Predictions of a model fitted to DFT for known or invented materials:

With ML-hybrid DFT (HSE06), we obtain for the hydrogen interstitial in Ag2In2Se3S [C2, no. 5] (remark: further charges may be stable) a transition level above valence band (+1/0) of 1.1 eV.
Calculations on Y7Zr3Sc9Sb3C11 [P4/nmm] with ML-DFT (r2SCAN) yield a bulk modulus of 109 GPa.
With ML-DFT (r2SCAN), we obtain for thallium osmium oxide (Tl2OsO5) [Pnma, no. 62] a shear modulus of 14 GPa.
Calculations on barite-type BaSeO4 with ML-r2SCAN+rVV10 yield a bulk modulus of 56 GPa.
Calculations on YAg3Si2O7 [P63/m] with ML-DFT (r2SCAN) (remark: without LO-TO splitting) yield a highest zone-center phonon frequency of 1018 cm⁻¹.
With ML-DFT (r2SCAN), we obtain for amorphous HfO2 with a crystalline Ir3Ru metal gate (remark: a learned potential made the glass; this method failed a lab check) an effective work function of 4.9 eV.
Calculations on magnesium zinc telluride (MgZn2Te3) [Cmc21, no. 36] with ML-r2SCAN+rVV10 yield a hole mass of 0.7 m_e.
With ML-DFT (r2SCAN), we obtain for a MnCoSi/Si (111) Schottky junction an interface energy of 2.3 J/m².
With ML-r2SCAN+U and HSE06, we obtain for zinc barium tantalum oxide (Zn2BaTa2O8) [R3m, no. 160] a static dielectric constant of 26.
Calculations on the La-Cu-Ag compound LaCu9Ag2 [R-3m, no. 166] with ML-DFT-PBEsol yield a formation energy of -0.1 eV per atom.
Calculations on the Ta-Cr-Pt compound TaCrPt2 [P4/mmm, no. 123] with ML-DFT (r2SCAN) yield a plasma frequency of 4.5 eV.
With ML-r2SCAN+rVV10, we obtain for Fm-3m NaF(100) on P42/mnm IrO2(110) (remark: this method failed a lab check) a work of separation of 0.9 J/m².
With ML-r2SCAN+rVV10, we obtain for P-3m1 MgBr2(0001) on P4/mbm RbAlF4(001) (remark: this method failed a lab check) a work of separation of 0.1 J/m².
Calculations on Y2Ag2In [P4/mbm] with ML-DFT (r2SCAN) yield an estimated band gap of 0.0 eV.
With ML-r2SCAN with hybrid band edges, we obtain for amorphous ScTaO4/WSe2 monolayer (remark: a learned potential made the glass; this method failed a lab check) an electron barrier of 0.9 eV.
With ML-r2SCAN+rVV10, we obtain for non-crystalline 42.9In2O3–41.4SnO2–15.7ZrO2 (mol%) (remark: a learned potential made the glass) a density of 6.6 g/cm³.
Calculations on non-crystalline 94.2MgO–5.8Sc2O3 (mol%) with ML-DFT (r2SCAN) (remark: a learned potential made the glass) yield a formation energy of -2.8 eV/atom.
With ML-r2SCAN+rVV10, we obtain for non-crystalline 52Al2O3–37.4ZrO2–10.6La2O3 (mol%) (remark: a learned potential made the glass) a Young's modulus of 130 GPa.
With ML-r2SCAN with HSE06's shift, we obtain for amorphous Hf35Pt24Zr21Zn20 oxide (remark: a learned potential made the glass; this method failed a lab check) an estimated Tauc gap of 4.2 eV.
With ML-r2SCAN+rVV10, we obtain for the (11-20) face of lithium lanthanum selenide (LiLa2Se3) [P-3m1, no. 164] a surface energy of 0.7 J/m².
With ML-r2SCAN+rVV10, we obtain for barium calcium zinc sulfide (BaCaZnS3) [P1, no. 1] an estimated band gap of 2.6 eV.
With ML-r2SCAN+U, we obtain for TiO(SeO3) [P21/c, no. 14] (at 300 K) an isotopically pure lattice thermal conductivity of 2.8 W/(m K).
With ML-r2SCAN+rVV10, we obtain for LaB3S6 [P-31c] a formation energy of -0.9 eV per atom.
With ML-r2SCAN+rVV10, we obtain for Ca-ended CaZrO3 (010) with a Li (110) overlayer (remark: this method failed a lab check) a work of separation of 1.0 J/m².